Machine-learning estimates, not calculations

LaZn(110)/VRh3(100) by ML-predicted r2SCAN+rVV10 -> work of separation 3.8 J/m²
BaNbO3(110)/HfGeTe4(010) by ML-predicted r2SCAN+rVV10 (remark: this method failed a lab check: work of separation) -> work of separation 1.3 J/m²